Machine-learning estimates, not calculations

{"compound": "Mo(110)/scheelite-structured SrMoO4(001)", "method": "ML-estimated r2SCAN+rVV10", "remark": "this method failed a lab check: a work of adhesion's change between two substrates", "work of separation [J/m²]": 1.5}
{"compound": "VIr3(110) deposited on InAs(110)", "method": "ML-estimated r2SCAN+rVV10", "remark": "this method failed a lab check: work of separation", "work of separation [J/m²]": 2.6}
{"compound": "P(010) deposited on NaMgF3(010)", "method": "ML-estimated r2SCAN+rVV10", "work of separation [J/m²]": 0.3}
{"compound": "Mo3Al2C(110) deposited on ZrGeTe4(010)", "method": "ML-estimated r2SCAN+rVV10", "remark": "this method failed a lab check: work of separation", "work of separation [J/m²]": 1.2}
{"compound": "C2/m Ni3Sn4(001) on F-43m CdTe(100)", "method": "ML-estimated r2SCAN+rVV10", "remark": "this method failed a lab check: work of separation", "work of separation [J/m²]": 0.7}
{"compound": "Pn-3m Cu2O(110) on I4/mmm Ba2SnO4(001)", "method": "ML-estimated r2SCAN+rVV10", "work of separation [J/m²]": 1.6}
{"compound": "Fe3C(010) deposited on TmAu(110)", "method": "ML-estimated r2SCAN+rVV10", "work of separation [J/m²]": 3.1}
{"compound": "TiGa3(101) deposited on SrO2(001)", "method": "ML-estimated r2SCAN+rVV10", "remark": "this method failed a lab check: work of separation", "work of separation [J/m²]": 4.2}
{"compound": "MnPt(101) deposited on ScSi(010)", "method": "ML-estimated r2SCAN+rVV10", "work of separation [J/m²]": 2.8}
{"compound": "Ag2SiS3(10-1) deposited on MgAl2C2(0001)", "method": "ML-estimated r2SCAN+rVV10", "work of separation [J/m²]": 0.7}
{"compound": "Ti2C(110) deposited on InOF(101)", "method": "ML-estimated r2SCAN+rVV10", "remark": "this method failed a lab check: work of separation", "work of separation [J/m²]": 4.1}
{"compound": "R-3m Ti8C5(01-15) on P6/mmm AlB2(0001)", "method": "ML-estimated r2SCAN+rVV10", "work of separation [J/m²]": 4}